formula & space group & system & theory & remark & result \\
\hline
MgBi2F8 & P21/c & Bi and Mg on each other's sites, charge: 0 & ML-r²SCAN & - & swap energy ΔE$_{swap}$ for two nearby atoms 1.34 eV \\
VSb2 on O-terminated diamond(111) & - & - & ML-r²SCAN with HSE06 band edges & this method failed a lab check & n-type SBH 3.57 eV \\
Sr3Tl2SnHgTe4S9 & P-1 & - & ML-r²SCAN & - & bulk modulus K 23.6 GPa \\
Zn$_{2}$HgSe$_{3}$ & Cc, no. 9 & Sb$_{Zn}$, at the defect's most favorable μ limit & ML-r²SCAN+rVV10 with HSE06 band edges & further charges may be stable & energy of defect formation with the Fermi level at the gap centre 0.93 eV \\
a-Be$_{0.6}$Y$_{0.4}$O$_{1.2}$/1L-WS$_{2}$ gate stack & - & - & ML-r²SCAN with hybrid band edges & a learned potential made the glass; this method failed a lab check & conduction band offset (Be$_{0.6}$Y$_{0.4}$O$_{1.2}$ relative to WS$_{2}$) 3.31 eV \\
a-Ga$_{20}$Ge$_{19}$Se$_{61}$ & - & - & ML-r²SCAN+rVV10 & a learned potential made the glass & Young's modulus E 27.0 GPa \\
SrSnO3/SrTiO3 on KTaO3(001) & - & - & an ML model of a dielectric-dependent hybrid + spin-orbit coupling & this method failed a lab check & valence band discontinuity ΔE$_{v}$ (positive if higher in SrSnO$_{3}$) -1.01 eV \\
V$_{3}$Ba$_{5}$O$_{13}$ & P6$_{3}$/m, no. 176 & - & ML-r²SCAN+U and HSE06 & - & low-frequency dielectric constant 11.6 \\
interface of Al$_{0.3125}$Ga$_{0.6875}$As$_{0.9375}$P$_{0.0625}$ with Al$_{0.4375}$Ga$_{0.5625}$As$_{0.9375}$Sb$_{0.0625}$, (001) orientation, at the in-plane lattice constant of In$_{0.25}$Ga$_{0.75}$As & - & - & ML-HSE06 + spin-orbit coupling & this method failed a lab check & conduction band discontinuity ΔE$_{c}$ (positive if higher in Al$_{0.4375}$Ga$_{0.5625}$As$_{0.9375}$Sb$_{0.0625}$) 0.09 eV \\
LiCsBiSe$_{3}$ & P2$_{1}$2$_{1}$2$_{1}$, no. 19 & Se$_{i}$ & ML-r²SCAN with HSE06 band edges & further charges may be stable & E(1+/0) - E$_{VBM}$ 0.53 eV \\
In$_{8}$Ba$_{8}$O$_{19}$ & Cm, no. 8 & temp. 300 K & ML-r²SCAN+U & - & isotopically pure lattice thermal conductivity 1.82 W/(m·K) \\
In0.6875Al0.3125As0.4375P0.5625/Hg0.4375Cd0.5625Se on InP(001) & - & - & ML-HSE06 + spin-orbit coupling & this method failed a lab check & valence band discontinuity ΔE$_{v}$ (positive if higher in In$_{0.6875}$Al$_{0.3125}$As$_{0.4375}$P$_{0.5625}$) 0.00 eV \\
Al$_{2}$Te$_{2}$Se & Pm, no. 6 & - & ML-HSE06 & - & estimated energy gap 2.54 eV \\
orthorhombic NbB(010) contact on tetragonal SnO$_{2}$(100) & - & - & ML-r²SCAN+rVV10 with HSE06 band edges & this method failed a lab check & n-type SBH -0.48 eV \\
a-Ni$_{21}$O$_{44}$Te$_{35}$ & - & - & ML-r²SCAN+rVV10 & a learned potential made the glass & Young's modulus E 41.6 GPa \\
Y$_{7}$ScO$_{12}$ & I2$_{1}$2$_{1}$2$_{1}$, no. 24 & V$_{O}^{0}$, μ_O at the O-rich limit & ML-r²SCAN & - & formation energy E$_{f}$ 6.96 eV \\
W(110) [Im$\bar{3}$m] contact on cubic PbS(100) & - & - & ML-r²SCAN+rVV10 with HSE06 band edges & this method failed a lab check & n-type SBH 0.01 eV \\
Y$_{2}$Ge$_{3}$SeO$_{12}$ & P4mm, no. 99 & - & ML-r²SCAN+U and PBEsol+U & - & ε$_{∞}$ 4.30 \\
Cu$_{2}$YAcBa$_{2}$Te$_{3}$Se$_{3}$ & Pmmn, no. 59 & (0 1 0) slab, from the bulk band edges & ML-HSE06 & - & ionization potential 3.25 eV \\
Na(110) on SrVO$_{3}$(110) (cubic perovskite type) & - & - & ML-r²SCAN+rVV10 & this method failed a lab check & work of separation 1.00 J/m² \\
NbCu$_{2}$LiS$_{4}$ & P3$_{1}$, no. 144 & temp. 300 K & ML-r²SCAN & - & isotopically pure lattice thermal conductivity 2.72 W/(m·K) \\
Nb$_{3}$Ga on a ZnS(001) substrate & - & - & ML-r²SCAN & - & interfacial energy per unit area (γ$_{int}$) 0.32 J/m² \\
interface of PbTiO$_{3}$ with Ba$_{x}$Sr$_{1-x}$TiO$_{3}$ (x = 0.5), (001) orientation, at the in-plane lattice constant of K$_{0.5}$Ag$_{0.5}$NbO$_{3}$ & - & - & an ML model of a dielectric-dependent hybrid + spin-orbit coupling & this method failed a lab check & conduction band discontinuity ΔE$_{c}$ (positive if higher in Ba$_{0.5}$Sr$_{0.5}$TiO$_{3}$) 0.02 eV \\
a-ScO$_{0.91}$N$_{0.39}$/InP gate stack & - & - & ML-r²SCAN with hybrid band edges & a learned potential made the glass; this method failed a lab check & conduction band offset (Sc$_{1}$O$_{0.91}$N$_{0.39}$ relative to InP) 1.92 eV \\